* trigonal Ta2V4O9 (P3c1): ML-r²SCAN hole effective mass m_h* 12 m_e
* triclinic Mg2TaNb2O8 (P-1): ML-r²SCAN hole effective mass m_h* 3 m_e
* monoclinic Ra2TcF8 (C2/m): ML-r²SCAN hole effective mass m_h* 34 m_e
* orthorhombic lanthanum zirconate (Cmc21): ML-r²SCAN hole effective mass m_h* 5 m_e
* triclinic Si18Li20Cl6N2O2Pt (P-1): ML-r2SCAN+rVV10 hole effective mass m_h* 0.9 m_e
* SnGe2S6 (C2/c): ML-r2SCAN+rVV10 hole effective mass m_h* 1.4 m_e
* tetragonal Ba24AlV7O40 (I-4m2): ML-r2SCAN+U hole effective mass m_h* 16 m_e
* triclinic ZnGa4NiC8N8 (P-1): ML-r²SCAN hole effective mass m_h* 1.8 m_e
* SrSnS2 (R-3m): ML-r²SCAN hole effective mass m_h* 0.5 m_e
* Rb2Al2CdF6 (P1): ML-r²SCAN hole effective mass m_h* 1.2 m_e
* orthorhombic K2P2O6 (Immm): ML-HSE06 with spin-orbit coupling where it matters, averaged at 300 K, over all directions average effective mass of holes with the HSE06 hybrid functional 4 m_e
* monoclinic Ni2Ge2Cl9F3 (Cm): ML-r2SCAN+U+rVV10 hole effective mass m_h* 5 m_e